Machine-learning estimates, not calculations

Calculations on NiAl(110) in contact with AlPO4(10−12) with ML-r²SCAN+rVV10 (remark: this method failed a lab check: a work of adhesion's change between two substrates) yield a work of separation of 0.7 J/m^2.
With ML-r²SCAN+rVV10, we obtain for P63/mmc NbSe2(0001) on P42/mmc PtS(101) (remark: this method failed a lab check: work of separation) a work of separation of 0.5 J/m^2.